Surrogate-model predictions

| crystal | theory | remark | work of separation [J/m²] |
|---|---|---|---|
| cubic CoSi (110)/trigonal Ti6O (0001) stack | ML-r2SCAN+rVV10 | - | 4.19 |
| Pd (001)–SrO (110) (rock salt type) interface | ML-r2SCAN+rVV10 | this method failed a lab check: a work of adhesion's change between two substrates | 1.57 |
| hexagonal Be (10-11)/monoclinic YNbO4 (010) stack | ML-r2SCAN+rVV10 | this method failed a lab check: work of separation | 1.04 |
| P21/c MoO2(10-1) on I4/mmm Sr4P2O(101) | ML-r2SCAN+rVV10 | this method failed a lab check: work of separation | 1.19 |
| Cmcm Hf3AlN(001) on R-3m La2GeI2(0001) | ML-r2SCAN+rVV10 | this method failed a lab check: work of separation | 0.68 |
| P21/m HfS3(001) on R-3c IrF3(01-12) | ML-r2SCAN+rVV10 | - | 0.6 |
| hexagonal Ru (10-10)/cubic GeTe (100) stack | ML-r2SCAN+rVV10 | this method failed a lab check: work of separation | 3.03 |
| cubic HoTl (100)/tetragonal ZrSiS (001) stack | ML-r2SCAN+rVV10 | - | 1.89 |
| monoclinic Pt5Se4 (001)/MAX-phase Ti2GaN (10-10) stack | ML-r2SCAN+rVV10 | - | 1.62 |
| C15 MgCu2 (110)/cubic AlAs (110) stack | ML-r2SCAN+rVV10 | this method failed a lab check: work of separation | 1.74 |
| Pm-3m LaPd3(110) on P63/mmc WSe2(0001) | ML-r2SCAN+rVV10 | this method failed a lab check: work of separation | 1.19 |
| tetragonal TiAl (110)/tetragonal LaCuOSe (101) stack | ML-r2SCAN+rVV10 | this method failed a lab check: work of separation | 1.77 |
| monoclinic TaSb2 (001)/cubic TiC (100) stack | ML-r2SCAN+rVV10 | - | 2.42 |
| rhombohedral Ca2AsI (0001)/c-BN (111)B stack | ML-r2SCAN+rVV10 | - | 0.35 |
| Al3Sc(111) on YPO4(100) (zircon structure) | ML-r2SCAN+rVV10 | this method failed a lab check: a work of adhesion's change between two substrates | 0.84 |
| orthorhombic YCuS2 (100)/trigonal AgScSe2 (10-10) stack | ML-r2SCAN+rVV10 | - | 0.53 |